Properties predicted by machine learning for known or invented materials (not first-principles results)

ML-r²SCAN predicts that amorphous Mg72Si28 oxynitride with 20% N (remark: a learned potential made the glass) has an E_form of -2.48 eV/atom. ML-r²SCAN predicts that the (1 1 -1) facet of Ag₃ZnF₆ [P2₁/c] has a surface energy γ of 0.39 J/m^2. ML-r²SCAN gives ErBi₂O₄Cl [P1] an average electron effective mass of 0.38 m_e. ML-r²SCAN gives the (0 0 1) facet of CoAsO₃ [Pnma] a surface energy γ of 0.26 J/m^2. ML-r2SCAN+U gives the Zn–Ga antisite pair in ZnGaVO₅ [P-1] (charge: 0) an energy cost of swapping two nearby atoms of 0.69 eV. ML-r²SCAN predicts that Co₅₅Zn₄₅ metallic glass (at.%) (remark: a learned potential made the glass) has a density (d) of 8.40 g cm⁻³. ML-HSE06 predicts that SrSc₂Sb₂O₇ [R32] (remark: without LO-TO splitting) has a highest phonon wavenumber at q = 0 (without LO–TO splitting) of 859 1/cm. ML-HSE06 gives amorphous S52Ta29Al19 oxynitride with 12% N (remark: a learned potential made the glass) a predicted electronic gap counting tail states of 3.96 eV.